Formula & Space group & System & Method & Remark & Result \\
\hline
Y4CoGe8 & Pmm2 & (001) surface & ML-r2SCAN & - & work function 4.37 eV \\
CaAl2Te4 & P4/nbm & Mg on Al's site & ML-r2SCAN+rVV10 with HSE06 band edges & further charges may be stable & transition level above valence band (0/-1) 0.13 eV \\
amorphous 32.3La$_2$O$_3$–46.2SiO$_2$–21.5Al$_2$O$_3$ (mol%) & - & - & ML-HSE06 & a learned potential made the glass & estimated gap with tail states 5.54 eV \\
cubic Pd(111)/cubic Ge(111), coincidence cell 3 & - & - & ML-r2SCAN+rVV10 & this method failed a lab check & work of separation 3.27 J/m² \\
monoclinic TiSnI$_6$ & #9 & (010) slab & ML-r2SCAN & - & surface energy 0.06 J/m2 \\
a-S$_{37}$Te$_{63}$ & - & - & ML-HSE06 & a learned potential made the glass & estimated gap without tail states 1.31 eV \\
rhombohedral CuNS$_3$ & #148 & - & ML-r2SCAN+rVV10 & - & estimated band gap 0.05 eV \\
orthorhombic Ru$_6$AlSi$_5$ & #71 & - & ML-r2SCAN & - & plasma frequency 5.60 eV \\
monoclinic SrCeMg$_4$ & #15 & - & ML-r2SCAN+U & without LO-TO splitting & highest zone-center phonon frequency 243 cm-1 \\
orthorhombic ScAuAs & #62 & - & ML-r2SCAN & - & plasma frequency 2.67 eV \\
monoclinic Ge$_8$Te$_3$Se$_3$O$_2$ & #14 & - & ML-r2SCAN and r2SCAN+rVV10 & - & electronic permittivity 16.3 \\
ZnIn2SnP4 & I-42m & Cd on Sn's site, in the growth that favours it most & ML-r2SCAN with HSE06 band edges & further charges may be stable & formation energy with Fermi level in mid gap 1.09 eV \\
monoclinic KSnTe$_3$ & #9 & - & ML-r2SCAN+rVV10 & - & mean electron effective mass 0.53 m_e \\
triclinic C$_9$H$_{13}$ClN$_2$O$_5$ & #2 & - & ML-HSE06 & - & estimated band gap 3.93 eV \\
NbZn3 & I4/mmm & Zn and Nb on each other's sites, charge: 0 & ML-r2SCAN & - & energy to exchange two nearby atoms 2.21 eV \\
PtSe in bilayer form & - & - & ML-r2SCAN+rVV10 & this method failed a lab check & work of separation 0.582 J/m² \\